Compound & Space group & Method & WF [eV] \\
\hline
La₃Co(111) & P4₂/n, tetragonal & ML-r²SCAN & 2.74 \\